Surrogate-model predictions

Q: What does surrogate r2SCAN+rVV10 give for NbPd₃(112) [I4/mmm] grown on GdScO₃(110) [Pnma] (remark: this method failed a lab check: work of separation)?
A: The work per unit area to separate the interface into two free surfaces is 2.12 J/m^2.